Students should remember that BiMg has an ML-estimated total thermal conductivity of 12.5 W/(m K).
Students should remember that SrH₂O₂ has an ML-estimated total thermal conductivity of 10.0 W/(m K).
Students should remember that Cs₃N has an ML-estimated total thermal conductivity of 0.89 W/(m K).
Students should remember that TeH₈Bi₄Br₂ has an ML-estimated total thermal conductivity of 0.85 W/(m K).
Students should remember that Ca₁₁Ge₁₀ has an ML-estimated total thermal conductivity of 16.3 W/(m K).
Students should remember that SnAg₃Si₇ has an ML-estimated total thermal conductivity of 2.44 W/(m K).
Students should remember that LiY₀.₃Lu₀.₇F₄ has an ML-estimated total thermal conductivity of 3.72 W/(m K).
Students should remember that NiGeN₂ [Pna2₁, #33] has an ML-estimated total thermal conductivity of 7.7 W/(m K).